Calculated results with some random noise added

Si-I, O_i defect directly beside the In-on-Si substitution | approximate HSE06 | thermodynamic +1/0 level above the valence band -0.34 eV
4H-SiC [P63mc], Al on the Si sublattice adjacent to the C_i defect | approximate HSE06 | thermodynamic +1/0 level above the valence band 1.32 eV